Learned estimates of DFT results for known or invented materials

tetragonal CaZn14Ni2Sn (I4/mmm, no. 139) / ML-r2SCAN meta-GGA / Debye temperature 307 K
trigonal Ba3TeSe2 (P-3m1, no. 164) / ML-r2SCAN+rVV10 / Debye temperature 205 K